tetragonal LaBiCu2O2Se2 [P4mm, no. 99], F-for-Se substitution by ML-DFT-HSE06 (remark: further charges may be stable) → (+/0) level relative to the valence band maximum 1.00 eV
Mg4Ti11N6 [Pmm2], (001) surface by ML-DFT-r2SCAN → work function 3.59 eV
K2LiFeO3 [Cmme] by ML-DFT-HSE06 → estimated band gap 4.46 eV
In0.0625Al0.5Ga0.4375N/AlGaN (Al content 25%) heterojunction, coherently strained to (10−10)-oriented Al0.1875Ga0.8125N by ML-HSE06+SOC (remark: this method failed a lab check) → ΔEv (In0.0625Al0.5Ga0.4375N relative to Al0.25Ga0.75N) -0.10 eV
GaAsSb (Sb content 81.25%)/CdSe heterojunction, coherently strained to (001)-oriented InP0.6875Sb0.3125 by ML-HSE06+SOC (remark: this method failed a lab check) → ΔEv (GaAs0.1875Sb0.8125 relative to CdSe) 1.38 eV
fluorine in silver at 800 K by ML-DFT-r2SCAN → Gibbs energy of GB segregation -0.59 eV
tetragonal Ba3Sc2O5Br2 [I4/mmm, no. 139] by ML-r2SCAN+rVV10 → electron effective mass 0.77 m_e
monoclinic arsenic triselenide [P21/c, no. 14], Er-for-As substitution by an ML model of the study of a defect (r2SCAN+rVV10, against HSE06's band edges) (remark: further charges may be stable) → defect formation energy E_f (EF at midgap, most favorable chemical potentials) 1.08 eV
ZrO2-terminated cubic perovskite-type BaZrO3 (001) with a Cd (0001) overlayer by ML-r2SCAN+rVV10 (remark: this method failed a lab check) → work of separation (WoS) 0.65 J/m2
C14H11N3O2Se [P-1] by ML-r2SCAN+rVV10 → electron effective mass 6.1 m_e
Cu (110) contact to single-layer BiOBr by ML-r2SCAN+rVV10 with HSE06 band edges (remark: this method failed a lab check) → barrier height ΦBn -0.58 eV
hexagonal CsSrAs [P63/mmc, no. 194] by ML-DFT-HSE06 → estimated band gap 1.24 eV
Ni2Ge3O8 [C2/m], (111) surface by ML-DFT-r2SCAN → surface energy σ 1.04 J/m2
a-Sr0.54Zn0.3In0.16O1.08 by ML-r2SCAN+rVV10 (remark: a learned potential made the glass) → ρ 5.13 g cm⁻³
GaAsSb (Sb content 37.5%)/Al0.5625Ga0.4375As0.6875P0.3125 heterojunction, coherently strained to (001)-oriented GaAs0.8125Sb0.1875 by ML-HSE06+SOC (remark: this method failed a lab check) → ΔEc (Al0.5625Ga0.4375As0.6875P0.3125 relative to GaAs0.625Sb0.375) 0.11 eV
β-(Al0.75Ga0.25)2O3/β-Al1.25In0.25Ga0.5O3 heterojunction, coherently strained to (−201)-oriented β-Al1.5Ga0.5O3 by an ML model of a dielectric-dependent hybrid+SOC (remark: this method failed a lab check) → ΔEv (β-Al1.5Ga0.5O3 relative to β-Al1.25In0.25Ga0.5O3) -0.37 eV
Ra3Nb2O7 [I4/mmm], (110) surface by ML-DFT-r2SCAN → work function 2.51 eV
IrO2 (110) contact to single-layer ZrSe2 by ML-r2SCAN+rVV10 with HSE06 band edges (remark: this method failed a lab check) → barrier height ΦBn 0.71 eV
MnPt4Al3 [R-3m] by ML-DFT-r2SCAN → Drude plasma energy ħΩ_p 6.05 eV
orthorhombic magnesium titanate [Pmma, no. 51] by ML-DFT-r2SCAN → formation energy from the elements -3.16 eV/atom
orthorhombic barium manganite (1 1 0) [C2221, no. 20], from the bulk band edges by ML-DFT-HSE06 → ionization potential (IP) 5.35 eV
trigonal TlGaSeS (0001) [P-3m1, no. 164] by an ML model of the study of adsorption in HSE06 (starting from r2SCAN's structures) → E_ads of CO (HSE06) 0.02 eV
BaTiO3/K0.5Ag0.5Ta0.25Nb0.75O3 heterojunction, coherently strained to (001)-oriented PrScO3 by an ML model of a dielectric-dependent hybrid+SOC (remark: this method failed a lab check) → ΔEc (K0.5Ag0.5Ta0.25Nb0.75O3 relative to BaTiO3) -0.31 eV
a-SiYTiOxNy (Si:Y:Ti = 81:13:6, O:N = 66:34) by ML-DFT-HSE06 (remark: a learned potential made the glass) → estimated band gap Eg including band-tail states 3.50 eV